compound, symmetry, case, theory, remark, result
CdZnTe2(110)/ScIr2 interface, -, -, ML-r2SCAN, -, interfacial energy γ 0.51 J m⁻²
monoclinic BeZnHg2Te4, Cm, -, ML-r2SCAN+rVV10, -, "isotopically pure average lattice thermal conductivity at 300 K (r2SCAN, BTE) 1.08 W/mK"
C12H30N2O7, R3, -, ML-HSE06, -, high-frequency dielectric constant 2.27
RbLiO, P4/nmm, at 300 K, ML-r2SCAN, -, κ_lat without phonon-isotope scattering 2.79 W/mK
orthorhombic ZnGeN2, Pna21, Vac_{Zn} defect, ML-HSE06, further charges may be stable, (0/1-) charge transition level above the VBM 0.96 eV
Pt(001) in contact with rutile-type SiO2(100), -, -, ML-r2SCAN+rVV10, this method failed a lab check, reversible work per unit area to separate the interface into two free surfaces 0.41 J m⁻²
tetragonal YNi2Ge2, I4/mmm, -, ML-r2SCAN, -, intrinsic resistivity at 300 K 21.3 uOhm cm
GaSb/Al0.3125In0.6875P on a (001) AlAs substrate, -, -, ML-HSE06 + spin-orbit coupling, this method failed a lab check, E_v(GaSb) - E_v(In0.6875Al0.3125P) 1.65 eV
cubic InGa7As8, F-43m, "H_{i} defect, in the growth limit that most favours this defect", ML-r2SCAN with HSE06 band edges, further charges may be stable, energy of defect formation with the Fermi level at the gap centre 1.98 eV
tetragonal Tm2Mn3Si5, P4/mnc, -, ML-r2SCAN, -, formation energy per atom -0.57 eV atom⁻¹
tetragonal Ti2MnAl5Ir4, P4/mmm, (001) facet, ML-r2SCAN, -, surface energy 1.85 J m⁻²
orthorhombic LaRh(010) on top of orthorhombic ZnSiN2(100), -, -, ML-r2SCAN+rVV10, this method failed a lab check, work per unit area to separate the interface into two free surfaces 2.29 J m⁻²
monoclinic MnCo5Au4, C2, -, ML-r2SCAN, -, B_0 155 GPa
CoSi2(110)–1L-WSSe (S side down) interface, -, -, ML-r2SCAN+rVV10 with HSE06 band edges, this method failed a lab check, Schottky barrier height for electrons 0.58 eV
a-GaSiAsTe (atomic ratio Ga:Si:As:Te = 29:12:40:19), -, -, an ML model of a learned potential, -, ρ 4.76 g/cm3
Y3Ge4, Cmcm, "Ge migration by the interstitial mechanism, path: the easiest", ML-r2SCAN on a learned potential's paths, -, E_m 0.41 eV